According to ML-r2SCAN meta-GGA, amorphous Co42B31Fe15Ga12 (remark: a learned potential made the glass) has a mass per unit volume of 7.72 g/cm³.

At the ML model of the study of a defect (r2SCAN, against HSE06's band edges) level, Cd on Ag's site in AgHF2 (I4/mcm) (remark: further charges may be stable) shows an E$_f$(defect) at E$_F$ = (E$_V$ + E$_C$)/2 for the most favorable chemical potentials of 0.55 eV.

At the ML-r2SCAN+U level, Np2TeO6 (P-3m1) shows a predicted E$_g$ of 1.09 eV.

At the ML-r2SCAN meta-GGA level, Y2Rh4Pt2B (Cm) shows a B$_0$ of 185 GPa.

According to ML-r2SCAN+rVV10, a-Ge$_{0.5}$Te$_{0.13}$S$_{0.37}$ (remark: a learned potential made the glass) has an energy of formation from the elements of -0.10 eV per atom.

At the ML-r2SCAN+rVV10 level, monoclinic Sb(N$_3$)Cl$_4$ (P2$_1$/c, monoclinic) shows a m$_e$* of 2.10 mₑ.

According to ML-r2SCAN+U, monoclinic Si$_2$Se$_2$O$_7$·2H$_2$O (P2$_1$/c, monoclinic) has a predicted E$_g$ of 5.14 eV.

According to ML-r2SCAN meta-GGA, Be-doped Ta at 500 K has a GB segregation free energy of -1.78 eV.